Surrogate-model predictions

| compound | system | method | complex binding energy with E_F at mid-gap [eV] |
|---|---|---|---|
| monoclinic HfO2 | vacancy of Hf next to interstitial Be | ML-estimated HSE06 | 4.56 |